Crystal  Space group  System  Method  Remark  Result
Ba3O5V  I4/mcm  -  ML-r2SCAN+U  -  electron band mass 4 m₀
MnFe2Co4Ge6  P4mm  -  ML-r2SCAN  -  bulk modulus B 143 GPa
La2PdRhZn  P2_1/m  -  ML-r2SCAN  -  predicted energy gap 0.0 eV
HfN6Ti4  C2/m  neutral N vacancy defect, N-rich  ML-r2SCAN  -  defect formation enthalpy ΔHf 2.8 eV
IrSn2 on diamond(111)  -  -  ML-r2SCAN  -  interfacial energy γ 3.9 J/m²
Ni5AsSe2  I4/mmm  -  ML-r2SCAN+rVV10  -  ωp 3.6 eV
Ag2GeS4Zn (010) surface  Pc  -  ML-r2SCAN  -  surface energy γ 0.3 J/m²
Tl2Nb4O11  C2  -  ML-r2SCAN+rVV10  -  electron band mass 1.7 m₀
Pd(001)/Sc2O3(110)  -  -  ML-r2SCAN+rVV10 with HSE06 band edges  -  Schottky barrier Φn 2.9 eV
Mo  -  Y at infinite dilution  ML-r2SCAN  -  solution energy E_sol (elemental solute reference) 1.7 eV
As2CaCdSr  Cmc2_1  -  ML-r2SCAN+rVV10  -  E_form -1.2 eV atom⁻¹
La2W2C3  C2/m  -  ML-r2SCAN  -  electrical resistivity at 300 K 65 uOhm cm
Sr2YAgS4  P2/m  neutral S vacancy, S-rich  ML-r2SCAN  -  defect formation enthalpy ΔHf 3.6 eV
Mg2Sn(110) (Fm-3m)/Ge(111) (Fd-3m)  -  -  ML-r2SCAN+rVV10  this method failed a lab check  W_sep 1.5 J/m²
Al4Ge4Na2O16Sr  Iba2  -  ML-r2SCAN  -  electron band mass 0.5 m₀
Al2BaC2 (01-11) surface  P-3m1  -  ML-r2SCAN  -  ionization energy 2.4 eV